ML estimates for real and hypothetical materials (not calculations)

[ML-r2SCAN meta-GGA] amorphous Si61Al39 oxynitride with 37% N (remark: a learned potential made the glass): formation energy = -2.22 eV/atom
[ML-r2SCAN+D3] S0.78Si0.19Sb0.03 glass (remark: a learned potential made the glass): formation energy = -0.33 eV/atom
[ML-r2SCAN+D3] S0.64Si0.23Sb0.13 glass (remark: a learned potential made the glass): formation energy = -0.49 eV/atom
[ML-r2SCAN+D3] amorphous Ge30Si20Sb8Te42 (remark: a learned potential made the glass): formation energy = 0.08 eV/atom